At the ML-HSE06 level, magnesium substituting for indium in ordered CuIn0.5Al0.5Te2 (I-42m, no. 121) (remark: further charges may be stable) shows a (0/−1) defect level above the top of the valence band of 0.04 eV.